Predictions of a model fitted to DFT for materials that may not exist

Compound	Space group	Case	Functional	Result
YHS	P-4c2, No. 116	(113) surface plane	ML-r²SCAN	surface energy σ 0.98 J/m2
La6NiIn2	P-62m	-	ML-r²SCAN	plasma energy ħω_p 2.13 eV